Q: What does ML-HSE06 + SOC give for GaAs0.0625Sb0.9375/MgSe0.875Te0.125 on GaAs(001) (remark: this method failed a lab check)?
A: The electron barrier from the first layer into the second is 0.1 eV.

Task: estimate the ML-DFT-HSE06 result for a-Ti29.1Ta4.7O58.2N7.9 (remark: a learned potential made the glass).
Answer: estimated gap with tail states 3.2 eV

Task: estimate the ML-DFT-r2SCAN result for the (10-14) surface of BaSr3 [R-3m].
Answer: adsorption energy of H by r2SCAN -0.8 eV

Task: estimate the ML-DFT-r2SCAN result for a-GeSiTeSe (atomic ratio Ge:Si:Te:Se = 20:45:12:23) (remark: a learned potential made the glass).
Answer: static dielectric constant 14

Task: estimate the ML-DFT-HSE06 result for monoclinic RbLi6Ni2N3 [C2/m].
Answer: estimated band gap 0.8 eV

Task: estimate the ML-DFT-r2SCAN result for tetragonal BaIr2GeSi [I4mm].
Answer: plasma frequency 3.3 eV

Q: What does ML-DFT-HSE06 give for monoclinic Y6RhTe5 [C2/m]?
A: The estimated band gap is 0.0 eV.

Task: estimate the ML-DFT-r2SCAN result for Cs2CuP [Cmcm].
Answer: hole mass 1.7 m_e

Q: What does ML-HSE06 + SOC give for the GaAs/GaAs0.875P0.125 interface grown on AlAs0.5625P0.4375(001) (remark: this method failed a lab check)?
A: The hole barrier from the first layer into the second is 0.1 eV.

Task: estimate the ML-r2SCAN+rVV10 result for the (110) facet of tetragonal CuZn2AlSe4 [I-42m].
Answer: surface energy 0.6 J/m²

Task: estimate the ML-DFT-r2SCAN result for Sr5PtAu [P21/m].
Answer: bulk modulus 22 GPa

Task: estimate the ML-DFT-r2SCAN result for a Ti3Be/a-SiO2 stack (remark: a learned potential made the glass; this method failed a lab check).
Answer: effective work function 3.7 eV

Q: What does ML-DFT-HSE06 give for the (021) facet of orthorhombic KBeScS3 [Cmcm] (from the bulk band edges)?
A: The ionization potential is 5.8 eV.

Task: estimate the ML-DFT-r2SCAN result for the interface between TiGe2 and 4H-SiC(0001).
Answer: interface energy 1.6 J/m²

Task: estimate the ML-r2SCAN+rVV10 result for CrI3 in bilayer form (remark: this method failed a lab check).
Answer: work of separation 0.21 J/m²

Q: What does ML-r2SCAN+rVV10 with HSE06 band edges give for Pm-3m Sc3InN(110) on P4/nmm LaCuOSe(102) (remark: this method failed a lab check)?
A: The electron barrier is 0.9 eV.

Q: What does ML-r2SCAN+rVV10 give for a-GeAs2Se (remark: a learned potential made the glass)?
A: The Young's modulus is 31 GPa.

Task: estimate the ML-r2SCAN+rVV10 with HSE06 band edges result for BaTiF6(11-20) [R-3m] with a MgCu2(111) [Fd-3m] overlayer (remark: this method failed a lab check).
Answer: electron barrier 0.5 eV

Q: What does ML-DFT-PBEsol give for hexagonal Ti2S4Pb2PdC4 [P-6m2]?
A: The estimated band gap is 0.0 eV.

Q: What does ML-r2SCAN+rVV10 give for TiNbSe4 in bilayer form (remark: this method failed a lab check)?
A: The work of separation is 0.36 J/m².

Task: estimate the ML-DFT-r2SCAN result for tetragonal SrNiPdSi2 [P4/nmm].
Answer: bulk modulus 106 GPa

Q: What does ML-DFT-r2SCAN give for cubic Mn9Ga4Au2 [Im-3m]?
A: The resistivity at 300 K is 50 μΩ cm.

Task: estimate the ML-DFT-r2SCAN result for a RuAg/a-ZrO2 stack (remark: a learned potential made the glass).
Answer: unrelaxed work of separation 0.6 J/m²

Q: What does ML-DFT-r2SCAN give for largely disordered PbTa on amorphous ZrO2 (remark: a learned potential made the glass; this method failed a lab check)?
A: The effective work function is 3.9 eV.